Estimates for ideal, clean interfaces

compound; theory; remark; W_sep [J m⁻²]
TiC(100) (Fm-3m)/Cu2ZnGeTe4(100) (I-4) interface; ML-predicted r2SCAN+rVV10; this method failed a lab check: work of separation; 0.48
AgGaS2(101) (I-42d)/AlInAs2(100) (P-4m2) [zincblende (110)] interface; ML-predicted r2SCAN+rVV10; -; 1.06